Rough figures, taken from calculations and perturbed at random

According to approximate HSE06, the first-neighbour pair formed by an empty Zn lattice site and a single Zn vacancy in cubic ZnS (remark: v_Zn–v_Zn(+1) can rearrange into a lower defect; the host may rearrange around v_Zn–v_Zn(+1); v_Zn–v_Zn can rearrange into a lower defect; the host may rearrange around v_Zn(+1)) has a fixed-charge binding energy for v_Zn(0) + v_Zn(+1) → v_Zn–v_Zn(+1) of 1.69 eV.
According to approximate HSE06, the Te_Si-V_Si complex in diamond cubic Si (remark: the host may rearrange around v_Si(-2)) has an association energy for Te_Si(+1) + v_Si(-2) → Te_Si–v_Si(-1) of 2.81 eV.
At the approximate HSE06 level, the Ge_Y-Si_Y pair in cubic Y2O3 (remark: the host may rearrange around Ge_Y–Si_Y(+4)) shows a Fermi-level-dependent binding energy at the host's own trapped hole's level of 0.32 eV.
At the approximate HSE06 level, the Ge_In-Mo_In complex in bixbyite In2O3 shows a Fermi-level-dependent binding energy at the conduction band's bottom of -1.07 eV.